Output of a DFT surrogate for known or invented materials

ML-r²SCAN run on silicon(110) with an osmium diboride overlayer, with Er segregated at the interface finished: areal energy density of the interface = 0.49 J/m²
ML-r²SCAN run on 3C-SiC(001) with a Rh3Te2 overlayer finished: areal energy density of the interface = 0.83 J/m²
ML-r²SCAN run on H-terminated diamond(110) with a Ti2Pd overlayer finished: areal energy density of the interface = 0.86 J/m²
ML-r²SCAN run on TaIr on AlGaN2(000-1) finished: areal energy density of the interface = 1.48 J/m²
ML-r²SCAN run on zinc selenide (110) with a niobium monoxide overlayer finished: areal energy density of the interface = -0.66 J/m²
ML-r²SCAN run on indium phosphide (001) with a MgCu2 overlayer finished: areal energy density of the interface = 0.36 J/m²
ML-r²SCAN run on gallium nitride (0001) with a TiCo2 overlayer finished: areal energy density of the interface = 0.78 J/m²
ML-r²SCAN run on silicon(111) with a titanium aluminide overlayer finished: areal energy density of the interface = 0.28 J/m²
ML-r²SCAN run on Mo2N on diamond(001) finished: areal energy density of the interface = 3.92 J/m²
ML-r²SCAN run on LuSi on AlN(10-10) finished: areal energy density of the interface = 1.85 J/m²
ML-r²SCAN run on Cd2SeTe(001) with a Sc3In overlayer finished: areal energy density of the interface = -1.40 J/m²
ML-r²SCAN run on silicon(001) with a TaPd3 overlayer, with B segregated at the interface finished: areal energy density of the interface = 0.39 J/m²
ML-r²SCAN run on cadmium telluride (110) with a Sc5Si3 overlayer finished: areal energy density of the interface = -0.13 J/m²
ML-r²SCAN run on silicon(001) with a Pt3In overlayer finished: areal energy density of the interface = -1.21 J/m²
ML-r²SCAN run on α-Ga2O3(0001) with a TaPd3 overlayer finished: areal energy density of the interface = 0.81 J/m²
ML-r²SCAN run on gallium phosphide (001) with a LaRh2 overlayer finished: areal energy density of the interface = -0.33 J/m²